Surrogate-model predictions

α-quartz silica, scandium–potassium complex (Sc(Si)–K(i)) by ML-predicted HSE06 hybrid DFT (remark: shallow levels aren't counted) → transition level ε(+1/0) measured from the VBM 0.81 eV
monoclinic HfO2 [P21/c], B on Hf's site next to Ti on Hf's site by ML-predicted HSE06 hybrid DFT (remark: shallow levels aren't counted) → transition level ε(−3/−4) measured from the VBM 5.67 eV